Ge1 Hg1 Rb2 Te4 (No. 121) by ML-r2SCAN+rVV10 → shear modulus G 11.2 GPa
F3 Fe1 Li1 (No. 11) by ML-r2SCAN+U+rVV10 → shear modulus G 23.7 GPa
As12 Co9 Cu3 Li2 Na4 (No. 21) by ML-r2SCAN → shear modulus G 33.5 GPa
starovaite (KCu5V3O13) by ML-r2SCAN+U → shear modulus G 36.1 GPa
C16H20Cl2CuN8O6 (P-1) by ML-r2SCAN+rVV10 → shear modulus G 6.7 GPa
Be9 Cl2 Se8 (No. 115) by ML-r2SCAN+rVV10 → shear modulus G 45.3 GPa
Co1 Ge2 O8 Pb2 Zn1 (No. 143) by ML-r2SCAN+U → shear modulus G 26.9 GPa
Cr6 Fe8 H6 O39 Rh4 (No. 60) by ML-r2SCAN+U → shear modulus G 66 GPa
rubidium metasilicate (No. 2) by ML-r2SCAN+U → shear modulus G 16.1 GPa
Al2 Nb2 Ta1 (No. 127) by ML-r2SCAN → shear modulus G 117 GPa
Al17 Gd8 Lu4 N3 O45 Si3 (No. 1) by ML-r2SCAN+U → shear modulus G 113 GPa
Ac2NiN3 (Immm) by ML-r2SCAN → shear modulus G 73 GPa